Surrogate-model predictions

| compound | space group | system | method | remark | result |
|---|---|---|---|---|---|
| diamond | - | nearest-neighbor pair of Cl at a C site and Al substituting for C | ML-HSE06 | shallow levels aren't counted | transition level above valence band (0/-1) 4.49 eV |
| α-quartz SiO2 | - | As_Si-Li_Si pair | surrogate HSE06 | shallow levels aren't counted | -2/-4 level, VBM-referenced 6.85 eV |
| wurtzite GaN | - | Li on Ga's site next to interstitial C | ML-predicted HSE06 | shallow levels aren't counted | +1/0 level relative to the VBM 0.97 eV |
| crystalline InGaZnO4, with Ga and Zn ordered in rows | - | first-neighbour pair formed by a vacancy on the Ga sublattice and one Fe atom in an interstitial position | estimated HSE06 | shallow levels aren't counted | transition level above valence band (+3/+1) 0.44 eV |
| monoclinic HfO2 | - | substitutional I on the O site as a nearest neighbour of Ti at a site normally held by Hf | surrogate HSE06 | shallow levels aren't counted | thermodynamic +1/0 level above the valence band 3.51 eV |
| alpha-quartz GeO2 | - | nearest-neighbour pair of one Zr atom in place of a host Ge atom and the Be_Ge substitutional defect | ML-predicted HSE06 | shallow levels aren't counted | E(0/-1) − E_VBM 2.6 eV |
| α-Al2O3 | R-3c | Fe_Al-Na_Al pair | estimated HSE06 | shallow levels aren't counted | (+2/+1) level measured from the valence band maximum 0.3 eV |
| bixbyite In2O3 | - | Ca on In's site next to Cu on In's site | surrogate HSE06 | shallow levels aren't counted | E(-2/-3) − E_VBM 2.36 eV |